{"compound": "Si0.90625Sn0.09375/Si0.78125Ge0.21875 on AlAs0.375Sb0.625(001)", "method": "ML-HSE06 + spin-orbit coupling", "remark": "this method failed a lab check", "valence-band offset (first layer minus the second layer) [eV]": -0.02}
{"compound": "In0.375Ga0.625As0.0625Sb0.9375/Al0.3125Ga0.6875Sb on InAs0.6875Sb0.3125(001)", "method": "ML-HSE06 + spin-orbit coupling", "remark": "this method failed a lab check", "valence-band offset (first layer minus the second layer) [eV]": 0.09}
{"compound": "Si/SiGe (Ge content 93.75%) heterojunction on Ge(110)", "method": "ML-HSE06 + spin-orbit coupling", "remark": "this method failed a lab check", "valence-band offset (first layer minus the second layer) [eV]": -0.53}
{"compound": "In0.25Ga0.75As0.625P0.375/InGaAs (In content 25%) heterojunction on GaAs(001)", "method": "ML-HSE06 + spin-orbit coupling", "remark": "this method failed a lab check", "valence-band offset (first layer minus the second layer) [eV]": -0.22}
{"compound": "In0.1875Al0.125Ga0.6875As/In0.1875Al0.8125As0.875P0.125 heterojunction on GaAs(001)", "method": "ML-HSE06 + spin-orbit coupling", "remark": "this method failed a lab check", "valence-band offset (first layer minus the second layer) [eV]": 0.45}
{"compound": "Hg0.3125Mg0.6875Se/In0.6875Al0.25Ga0.0625As0.9375Sb0.0625 on InP(001)", "method": "ML-HSE06 + spin-orbit coupling", "remark": "this method failed a lab check", "valence-band offset (first layer minus the second layer) [eV]": -1.05}
{"compound": "In0.75Al0.25P0.9375Sb0.0625/GaAsSb (Sb content 93.75%) heterojunction on InP(110)", "method": "ML-HSE06 + spin-orbit coupling", "remark": "this method failed a lab check", "valence-band offset (first layer minus the second layer) [eV]": -1.17}
{"compound": "InAs0.25P0.75/In0.25Al0.5625Ga0.1875As0.25Sb0.75 on GaSb(110)", "method": "ML-HSE06 + spin-orbit coupling", "remark": "this method failed a lab check", "valence-band offset (first layer minus the second layer) [eV]": -0.48}
{"compound": "Al0.1875Ga0.8125Sb/ZnTe on GaSb(001)", "method": "ML-HSE06 + spin-orbit coupling", "remark": "this method failed a lab check", "valence-band offset (first layer minus the second layer) [eV]": 0.66}
{"compound": "AlAsP (P content 6.25%)/GaP heterojunction on Al0.625Ga0.375P(110)", "method": "ML-HSE06 + spin-orbit coupling", "remark": "this method failed a lab check", "valence-band offset (first layer minus the second layer) [eV]": 0.11}
{"compound": "InGaSb (In content 12.5%)/In0.5625Al0.0625Ga0.375As heterojunction on GaSb(001)", "method": "ML-HSE06 + spin-orbit coupling", "remark": "this method failed a lab check", "valence-band offset (first layer minus the second layer) [eV]": 0.50}
{"compound": "Zn0.4375Cd0.5625Se/Al0.25Ga0.75As0.75Sb0.25 on ZnSe(001)", "method": "ML-HSE06 + spin-orbit coupling", "remark": "this method failed a lab check", "valence-band offset (first layer minus the second layer) [eV]": -1.03}
{"compound": "MgTe/CdSeTe (Te content 62.5%) heterojunction on CdSe0.8125Te0.1875(001)", "method": "ML-HSE06 + spin-orbit coupling", "remark": "this method failed a lab check", "valence-band offset (first layer minus the second layer) [eV]": -0.47}
{"compound": "GeSn (Sn content 12.5%)/ZnSeTe (Te content 25%) heterojunction on GaAs(001)", "method": "ML-HSE06 + spin-orbit coupling", "remark": "this method failed a lab check", "valence-band offset (first layer minus the second layer) [eV]": 1.29}
{"compound": "SiGe (Ge content 43.75%)/SiGe (Ge content 50%) heterojunction on Si0.5Ge0.5(001)", "method": "ML-HSE06 + spin-orbit coupling", "remark": "this method failed a lab check", "valence-band offset (first layer minus the second layer) [eV]": -0.04}
{"compound": "GaAsSb (Sb content 50%)/InAlAs (In content 12.5%) heterojunction on GaSb(110)", "method": "ML-HSE06 + spin-orbit coupling", "remark": "this method failed a lab check", "valence-band offset (first layer minus the second layer) [eV]": 0.64}
{"compound": "InGaAs (In content 25%)/AlGaSb (Al content 62.5%) heterojunction on GaSb(001)", "method": "ML-HSE06 + spin-orbit coupling", "remark": "this method failed a lab check", "valence-band offset (first layer minus the second layer) [eV]": -0.06}
{"compound": "InAs/InAsP (P content 37.5%) heterojunction on In0.1875Al0.8125P(001)", "method": "ML-HSE06 + spin-orbit coupling", "remark": "this method failed a lab check", "valence-band offset (first layer minus the second layer) [eV]": 0.22}
{"compound": "In0.5Ga0.5As0.25P0.75/In0.25Ga0.75As0.625Sb0.375 heterojunction on GaSb(001)", "method": "ML-HSE06 + spin-orbit coupling", "remark": "this method failed a lab check", "valence-band offset (first layer minus the second layer) [eV]": -0.37}
{"compound": "Mg0.0625Cd0.0625Zn0.875O/InGaN (In content 6.25%) heterojunction on GaN(0001)", "method": "ML-HSE06 + spin-orbit coupling", "remark": "this method failed a lab check", "valence-band offset (first layer minus the second layer) [eV]": 0.02}
{"compound": "GaSb/Hg0.375Cd0.625Se on GaAs0.1875Sb0.8125(001)", "method": "ML-HSE06 + spin-orbit coupling", "remark": "this method failed a lab check", "valence-band offset (first layer minus the second layer) [eV]": 1.09}
{"compound": "In0.625Al0.375As0.625Sb0.375/CdSeTe (Te content 31.25%) heterojunction on CdSe0.6875Te0.3125(001)", "method": "ML-HSE06 + spin-orbit coupling", "remark": "this method failed a lab check", "valence-band offset (first layer minus the second layer) [eV]": 0.66}
{"compound": "In0.75Ga0.25As0.625Sb0.375/InAs heterojunction on InP(110)", "method": "ML-HSE06 + spin-orbit coupling", "remark": "this method failed a lab check", "valence-band offset (first layer minus the second layer) [eV]": 0.41}
{"compound": "In0.625Al0.25Ga0.125As/Al0.5Ga0.5As0.75Sb0.25 heterojunction on GaAs(001)", "method": "ML-HSE06 + spin-orbit coupling", "remark": "this method failed a lab check", "valence-band offset (first layer minus the second layer) [eV]": -0.08}